Crystal; Method; Remark; Electron barrier [eV]
YF₃ (010) contacted by Ti₈C₅ (0001); ML-r2SCAN+rVV10 with HSE06 band edges; this method failed a lab check; 2.86